Machine-learning estimates, not calculations

Formula  Theory  Remark  Result
tetragonal CrO₂ (110) grown on orthorhombic VB (010)  ML-estimated r2SCAN+rVV10  -  work per unit area to separate the interface into two free surfaces 4.1 J m-2
tetragonal TiAl (001) grown on pyrochlore Gd₂Ti₂O₇ (110)  ML-estimated r2SCAN+rVV10  this method failed a lab check: work of separation  work per unit area to separate the interface into two free surfaces 2 J m-2
Pbam Ru5Si3(010) on Pm-3m FeCo(110)  ML-estimated r2SCAN+rVV10  -  work per unit area to separate the interface into two free surfaces 4.3 J m-2
C49 HfGe₂ (021) grown on B3 AlSb (110)  ML-estimated r2SCAN+rVV10  this method failed a lab check: work of separation  work per unit area to separate the interface into two free surfaces 1 J m-2
trigonal CaO₂H₂ (0001) grown on orthorhombic CaSO₄ (100)  ML-estimated r2SCAN+rVV10  -  work per unit area to separate the interface into two free surfaces 0.4 J m-2
Fm-3m LaH2(111) on Cmcm TiSi2(010)  ML-estimated r2SCAN+rVV10  -  work per unit area to separate the interface into two free surfaces 2.4 J m-2
cubic LaAlO₃ (110) grown on rhombohedral NaYS₂ (101̄4)  ML-estimated r2SCAN+rVV10  -  work per unit area to separate the interface into two free surfaces 1.1 J m-2
tetragonal Nb₂₁S₈ (110) grown on body-centered cubic Nb (110)  ML-estimated r2SCAN+rVV10  -  work per unit area to separate the interface into two free surfaces 4.2 J m-2
CrB-type TaB (010) grown on cubic GaN (110)  ML-estimated r2SCAN+rVV10  this method failed a lab check: work of separation  work per unit area to separate the interface into two free surfaces 4.1 J m-2
monoclinic Nb₆C₅ (021) grown on FeB-type TiB (001)  ML-estimated r2SCAN+rVV10  -  work per unit area to separate the interface into two free surfaces 4 J m-2
cubic TiRu (100) grown on L12 ThRh₃ (111)  ML-estimated r2SCAN+rVV10  -  work per unit area to separate the interface into two free surfaces 4.3 J m-2
CrSi2-type TaGe₂ (0001) grown on hexagonal Ru (0001)  ML-estimated r2SCAN+rVV10  -  work per unit area to separate the interface into two free surfaces 4.4 J m-2
cubic BaSnO₃ (100) grown on Nowotny–Juza LiZnP (110)  ML-estimated r2SCAN+rVV10  -  work per unit area to separate the interface into two free surfaces 1.4 J m-2
cubic ZrC (100) grown on zircon-type HfSiO₄ (110)  ML-estimated r2SCAN+rVV10  this method failed a lab check: work of separation  work per unit area to separate the interface into two free surfaces 0.7 J m-2
face-centered cubic Rh (100) grown on cubic GaP (100)  ML-estimated r2SCAN+rVV10  this method failed a lab check: work of separation  work per unit area to separate the interface into two free surfaces 4.2 J m-2
TiAl3-type NbGa₃ (112) grown on orthorhombic MgGeN₂ (010)  ML-estimated r2SCAN+rVV10  this method failed a lab check: work of separation  work per unit area to separate the interface into two free surfaces 2.1 J m-2
tetragonal TiAlN₂ (001) [rock salt (100)] grown on cubic MgRh₂O₄ (100)  ML-estimated r2SCAN+rVV10  this method failed a lab check: work of separation  work per unit area to separate the interface into two free surfaces 4 J m-2
body-centered cubic Ta (110) grown on C15 PrPt₂ (111)  ML-estimated r2SCAN+rVV10  -  work per unit area to separate the interface into two free surfaces 3.7 J m-2
P63/mmc Tc(0001) on P21/m MoTe2(001)  ML-estimated r2SCAN+rVV10  -  work per unit area to separate the interface into two free surfaces 1.7 J m-2
Au (001) coating on TiN (110)  ML-estimated r2SCAN+rVV10  this method has passed no lab check, and failed one on pairs that react  reversible work per unit area to separate the interface into two free surfaces 2.3 J m-2
cubic CsPbCl₃ (100) grown on tetragonal Th₂N₂Te (102)  ML-estimated r2SCAN+rVV10  -  work per unit area to separate the interface into two free surfaces 0.9 J m-2
Fm-3m Pd(110) on I-42m Cu2CdSnS4(001)  ML-estimated r2SCAN+rVV10  this method failed a lab check: work of separation  work per unit area to separate the interface into two free surfaces 1.7 J m-2
F-43m BP(100) on I-42d AgInSe2(101)  ML-estimated r2SCAN+rVV10  -  work per unit area to separate the interface into two free surfaces 1.9 J m-2
cubic LaPd₃ (100) grown on tetragonal InGaAs₂ (001) [zincblende (100)]  ML-estimated r2SCAN+rVV10  this method failed a lab check: work of separation  work per unit area to separate the interface into two free surfaces 2 J m-2